# Neural-network predictions for known or invented materials

With ML-RPBE, we obtain for the (100) IrAsRh surface (P4_2/mmc) an adsorption energy of OH by RPBE of 0.4 eV. With ML-RPBE, we obtain for the (10-10) surface of BaMg5 (P6/mmm) an adsorption energy of H by RPBE of -0.3 eV. Calculations on the (001) Li5BPd6 surface (Immm) with an ML model of the study of adsorption in HSE06+D4 (starting from r2SCAN's structures) yield an adsorption energy of H by HSE06+D4 of -0.7 eV. With an ML model of the study of adsorption in HSE06 (starting from r2SCAN's structures), we obtain for the (0001) NiGe64 surface (R-3m) an adsorption energy of S by HSE06 of -0.5 eV.